formula & symmetry & functional & remark & result \\
\hline
amorphous Si93Al7 oxynitride with 81% N & - & ML-DFT (r2SCAN) & a learned potential made the glass & static relative permittivity εr 8.0 \\
Co8Hf3Ni & Ccc2 & ML-DFT (r2SCAN) & - & formation energy -0.23 eV atom⁻¹ \\
ScPd on InP(001) & - & ML-r²SCAN with HSE06 band edges & this method failed a lab check & electron barrier height 0.13 eV \\
Co (10-10) [P63/mmc]/GeTe (11-20) [R3m] stack & - & ML-r²SCAN+rVV10 with HSE06 band edges & this method failed a lab check & electron barrier height 0.52 eV \\